Rough figures, taken from calculations and perturbed at random

{"formula": "orthorhombic HfO2", "sg": "Pca21, orthorhombic", "case": "Ta diffusing interstitially, polar orthorhombic, charge state +5", "xc": "approximate hybrid DFT (HSE06)", "migration barrier (along [0 0 1]) [eV]": 2.67}
{"formula": "monoclinic ordered Hf0.5Zr0.5O2", "sg": "Pc, monoclinic", "case": "In diffusing interstitially, ordered ferroelectric, charge state +1", "xc": "approximate DFT (r2SCAN)", "migration barrier (along [1 0 0]) [eV]": 1.19}
{"formula": "GaN", "case": "F-Fe pair (F(N)–Fe(Ga))", "xc": "approximate hybrid DFT (HSE06)", "binding energy (positive if they attract) (F_N(+2) + Fe_Ga(-1) → F_N–Fe_Ga(+1)) [eV]": 1.56}
{"formula": "4H-SiC", "sg": "P63mc", "case": "Cl on C's site next to N on C's site", "xc": "approximate hybrid DFT (HSE06)", "binding energy (positive if they attract) (Fermi level at the conduction band's bottom) [eV]": 0.26}